# Estimates from a network trained on simulations for materials that may not exist (not calculations)

We ran ML-r2SCAN with HSE06's shift on amorphous Ca56Si27B17 oxide (remark: a learned potential made the glass; this method failed a lab check) and found that its estimated Tauc-plot optical bandgap is 6.06 eV.
When Si0.54Hf0.25B0.12Zr0.09O1.46N0.32 glass is calculated with ML-r2SCAN with HSE06's shift (remark: a learned potential made the glass; this method failed a lab check), the estimated Tauc-plot optical bandgap is 4.65 eV.
We ran ML-r2SCAN with HSE06's shift on Ta2O5–BaO–MgO glass (42.9 mol% Ta2O5, 48.6 mol% BaO, 8.6 mol% MgO) (remark: a learned potential made the glass; this method failed a lab check) and found that its estimated Tauc-plot optical bandgap is 5.11 eV.
We ran ML-r2SCAN with HSE06's shift on B2O3–SiO2 glass (62.6 mol% B2O3, 37.4 mol% SiO2) (remark: a learned potential made the glass; this method failed a lab check) and found that its estimated Tauc-plot optical bandgap is 8.06 eV.
When amorphous Zn34Si34W27Sn5 oxide is calculated with ML-r2SCAN with HSE06's shift (remark: a learned potential made the glass; this method failed a lab check), the estimated Tauc-plot optical bandgap is 4.43 eV.
We ran ML-r2SCAN with HSE06's shift on BaO-PbO glass (molar ratio 95:5) (remark: a learned potential made the glass; this method failed a lab check) and found that its estimated Tauc-plot optical bandgap is 3.18 eV.
We ran ML-r2SCAN with HSE06's shift on Y2O3-Lu2O3 glass (molar ratio 79:21) (remark: a learned potential made the glass; this method failed a lab check) and found that its estimated Tauc-plot optical bandgap is 5.10 eV.
When La2O3–Ta2O5–HfO2 glass (59.6 mol% La2O3, 32.7 mol% Ta2O5, 7.7 mol% HfO2) is calculated with ML-r2SCAN with HSE06's shift (remark: a learned potential made the glass; this method failed a lab check), the estimated Tauc-plot optical bandgap is 5.13 eV.
We ran ML-r2SCAN with HSE06's shift on SiO2–ZrO2–P2O5 glass (74.1 mol% SiO2, 20.1 mol% ZrO2, 5.8 mol% P2O5) (remark: a learned potential made the glass; this method failed a lab check) and found that its estimated Tauc-plot optical bandgap is 6.08 eV.
When Ta2O5–Al2O3–ZrO2 glass (43.9 mol% Ta2O5, 18.7 mol% Al2O3, 37.4 mol% ZrO2) is calculated with ML-r2SCAN with HSE06's shift (remark: a learned potential made the glass; this method failed a lab check), the estimated Tauc-plot optical bandgap is 4.83 eV.
We ran ML-r2SCAN with HSE06's shift on amorphous K60Si25Y15 oxide (remark: a learned potential made the glass; this method failed a lab check) and found that its estimated Tauc-plot optical bandgap is 4.68 eV.
We ran ML-r2SCAN with HSE06's shift on La2O3–HfO2–Sc2O3 glass (32.3 mol% La2O3, 46.2 mol% HfO2, 21.5 mol% Sc2O3) (remark: a learned potential made the glass; this method failed a lab check) and found that its estimated Tauc-plot optical bandgap is 5.37 eV.